compound  space group  functional  ΔEf [eV/atom]
monoclinic Er2 O6 W1  P2_1  ML-r2SCAN+rVV10  -3.37
orthorhombic O16 Sn7 Ti1  Immm  ML-DFT-r2SCAN  -2.04